Learned estimates of DFT results for real and hypothetical materials:

When melt-quenched amorphous Fe0.91C0.05O0.04 (ρ = 2.470 g/cm³) is calculated with ML-r2SCAN+rVV10 (remark: a learned potential made the glass), the Young's modulus is 190 GPa.
When amorphous S38Sb19Se43 is calculated with ML-r2SCAN+rVV10 (remark: a learned potential made the glass), the Young's modulus is 15 GPa.
We ran ML-r2SCAN+rVV10 on melt-quenched amorphous Si0.56La0.28Ca0.16O1.7 (remark: a learned potential made the glass) and found that its Young's modulus is 73 GPa.
We ran ML-r2SCAN+rVV10 on amorphous C62Si22B16 at 1.547 g/cm³ (remark: a learned potential made the glass) and found that its Young's modulus is 99 GPa.
When melt-quenched amorphous Nb0.47Zr0.35Al0.18O2.15 is calculated with ML-r2SCAN+rVV10 (remark: a learned potential made the glass), the Young's modulus is 103 GPa.
When melt-quenched amorphous B0.86H0.08Y0.06 (ρ = 2.095 g/cm³) is calculated with ML-r2SCAN+rVV10 (remark: a learned potential made the glass), the Young's modulus is 232 GPa.
When melt-quenched amorphous aluminum silicon oxynitride (Si/(Al+Si) = 0.5, N/(N+O) = 0.41) is calculated with ML-r2SCAN+rVV10 (remark: a learned potential made the glass), the Young's modulus is 171 GPa.
When melt-quenched amorphous Hf0.92Mg0.08O1.92 is calculated with ML-r2SCAN+rVV10 (remark: a learned potential made the glass), the Young's modulus is 151 GPa.
When melt-quenched amorphous hafnium lanthanum silicon oxynitride (La/(Hf+La+Si) = 0.14, Si/(Hf+La+Si) = 0.09, N/(N+O) = 0.33) is calculated with ML-r2SCAN+rVV10 (remark: a learned potential made the glass), the Young's modulus is 139 GPa.
When a-Ta0.65B0.35 is calculated with ML-r²SCAN (remark: a learned potential made the glass; the modulus is about 15% above a fully relaxed glass's), the Young's modulus is 245 GPa.
We ran ML-r2SCAN+rVV10 on amorphous Ge47Sb38Te15 (remark: a learned potential made the glass) and found that its Young's modulus is 43 GPa.
We ran ML-r2SCAN+rVV10 on melt-quenched amorphous As0.54Te0.46 (remark: a learned potential made the glass) and found that its Young's modulus is 21 GPa.
We ran ML-r2SCAN+rVV10 on melt-quenched amorphous silicon-carbon-hydrogen (54 at.% Si, 9 at.% C and 37 at.% H, ρ = 1.978 g/cm³) (remark: a learned potential made the glass) and found that its Young's modulus is 71 GPa.
When melt-quenched amorphous Si0.47Ti0.46Ta0.07 is calculated with ML-r²SCAN (remark: a learned potential made the glass; the modulus is about 15% above a fully relaxed glass's), the Young's modulus is 164 GPa.
When amorphous Fe48Ni35Ga9Zr8 is calculated with ML-r²SCAN (remark: a learned potential made the glass; the modulus is about 15% above a fully relaxed glass's), the Young's modulus is 127 GPa.
We ran ML-r2SCAN+rVV10 on melt-quenched amorphous Sn0.81P0.11Ge0.08O2.06 (remark: a learned potential made the glass) and found that its Young's modulus is 107 GPa.
When melt-quenched amorphous Ge0.32Se0.3As0.22Ga0.16 is calculated with ML-r2SCAN+rVV10 (remark: a learned potential made the glass), the Young's modulus is 46 GPa.
We ran ML-r2SCAN+rVV10 on melt-quenched amorphous Ge0.47Se0.46Te0.07 (remark: a learned potential made the glass) and found that its Young's modulus is 27 GPa.
We ran ML-r2SCAN+rVV10 on amorphous Si57Al43 oxynitride with 20% N (remark: a learned potential made the glass) and found that its Young's modulus is 127 GPa.
We ran ML-r2SCAN+rVV10 on amorphous Zr47S34Ni19 (remark: a learned potential made the glass) and found that its Young's modulus is 115 GPa.
When melt-quenched amorphous Al0.59Sc0.36W0.05O1.58 is calculated with ML-r2SCAN+rVV10 (remark: a learned potential made the glass), the Young's modulus is 136 GPa.
When amorphous Ge47Si29Se24 is calculated with ML-r2SCAN+rVV10 (remark: a learned potential made the glass), the Young's modulus is 69 GPa.
We ran ML-r2SCAN+rVV10 on melt-quenched amorphous B0.64Mg0.36O1.32 (remark: a learned potential made the glass) and found that its Young's modulus is 71 GPa.
We ran ML-r2SCAN+rVV10 on melt-quenched amorphous Ca0.46Nb0.32Si0.22O1.7 (remark: a learned potential made the glass) and found that its Young's modulus is 71 GPa.
We ran ML-r2SCAN+rVV10 on melt-quenched amorphous Se0.41Ge0.3Te0.29 (remark: a learned potential made the glass) and found that its Young's modulus is 18 GPa.
When melt-quenched amorphous silicon magnesium oxynitride (Mg/(Si+Mg) = 0.21, N/(N+O) = 0.85) is calculated with ML-r2SCAN+rVV10 (remark: a learned potential made the glass), the Young's modulus is 212 GPa.
When melt-quenched amorphous boron-hydrogen (92 at.% B and 8 at.% H, ρ = 2.281 g/cm³) is calculated with ML-r2SCAN+rVV10 (remark: a learned potential made the glass), the Young's modulus is 326 GPa.
When amorphous Zn56La28Ti16 oxide is calculated with ML-r2SCAN+rVV10 (remark: a learned potential made the glass), the Young's modulus is 87 GPa.
We ran ML-r²SCAN on a-Fe0.81B0.11Si0.08 (remark: a learned potential made the glass; the modulus is about 15% above a fully relaxed glass's) and found that its Young's modulus is 159 GPa.
When melt-quenched amorphous Se0.4Sb0.36S0.24 is calculated with ML-r2SCAN+rVV10 (remark: a learned potential made the glass), the Young's modulus is 19 GPa.
When amorphous Ta35Co30Mo23Y12 oxide is calculated with ML-r2SCAN+rVV10 (remark: a learned potential made the glass), the Young's modulus is 76 GPa.
We ran ML-r2SCAN+rVV10 on melt-quenched amorphous Hf0.57Si0.25Ge0.18Ox (remark: a learned potential made the glass) and found that its Young's modulus is 103 GPa.